| Compound | Space group | System | Method | Remark | Result |
|---|---|---|---|---|---|
| Ga3Ir on amorphous Al2O3 with 7 O/nm² between them | - | - | ML-r2SCAN meta-GGA | a learned potential made the glass; this method failed a lab check | effective work function 4.71 eV |
| Ca2OSe | Pmmn | temperature: 300 K | ML-r2SCAN meta-GGA | - | isotopically pure lattice thermal conductivity 5.9 W/(m K) |
| amorphous ZrO2/NbSi interface | - | - | ML-r2SCAN meta-GGA | a learned potential made the glass; this method failed a lab check | effective work function 4.03 eV |
| ZrTe2(0001) (P-3m1) deposited on Ba2CaWO6(001) (I4/m) | - | - | ML-r2SCAN+rVV10 | this method failed a lab check | work of separation 0.43 J/m² |
| largely disordered Sr3Ir on amorphous HfSiO4 | - | - | ML-r2SCAN meta-GGA | a learned potential made the glass | unrelaxed work of separation 2.67 J/m² |
| Al2SnS4 | Cccm | - | ML-HSE06 hybrid DFT | - | estimated band gap 2.75 eV |
| a-(TiO2)0.679(Al2O3)0.258(HfO2)0.063 | - | - | ML-r2SCAN+rVV10 | a learned potential made the glass | formation energy -3.29 eV/atom |
| Na2In2SiS6 | Cc | - | ML-r2SCAN+rVV10 | - | shear modulus 12.2 GPa |